Surrogate-model predictions.

Calculations on Ho on Sr's site in Sr2GaSiP (space group P21/m) (in the growth that favours it most) with ML-r2SCAN+rVV10 with HSE06 band edges (remark: further charges may be stable) yield a defect formation energy at mid-gap of 0.82 eV. Calculations on Mg$_3$Sc$_3$Ge$_2$Ir$_3$Pt$_8$ (space group R$\bar{3}$m, No. 166) with ML-r²SCAN yield a heat of formation of -0.85 eV per atom. Calculations on Zr$_9$TaAl$_8$Cu (space group I$\bar{4}$m2, No. 119) with ML-r²SCAN yield a compression modulus of 116 GPa. With ML-r2SCAN with HSE06 band edges, we obtain for Nb$_3$Ir/ZnO(000$\bar{1}$) (remark: this method failed a lab check) an n-type SBH of 0.21 eV. With ML-r2SCAN with HSE06 band edges, we obtain for Fe3Ge on Si(110) (remark: this method failed a lab check) an n-type SBH of 0.44 eV. Calculations on amorphous La$_{0.57}$Si$_{0.43}$O$_{0.41}$N$_{0.87}$ with ML-r2SCAN+rVV10 (remark: a learned potential made the glass) yield a modulus of elasticity in tension of 100 GPa. With ML-r2SCAN+rVV10, we obtain for a Co(10$\bar{1}$0) contact to monolayer GeSe an unrelaxed work of separation W$_{sep}$ of 3.07 J/m2. Calculations on Fm-3m Rb2O(111) on I41/amd TiO2(101) with ML-r2SCAN+rVV10 with HSE06 band edges yield a VBO (Rb$_2$O relative to TiO$_2$) of 2.72 eV. With ML-r²SCAN, we obtain for a Sr$_5$Ag$_3$(100) slab (space group C2/m, No. 12) a r2SCAN-calculated hydrogen adsorption energy ΔE_H of -0.71 eV. With ML-r2SCAN+rVV10, we obtain for Pm-3m NdZn(100) on P63mc BeO(10-10) (remark: this method failed a lab check) a work of separation W$_{sep}$ of 1.00 J/m2. Calculations on CdAg$_5$BiMo$_3$Se$_8$ (space group Cm, No. 8) with ML-r²SCAN yield a CBM effective mass of 0.69 m₀. With ML-r2SCAN with HSE06's shift, we obtain for amorphous Ge57Sb15Te28 (remark: a learned potential made the glass; this method failed a lab check) a predicted E$_{Tauc}$ of 0.30 eV.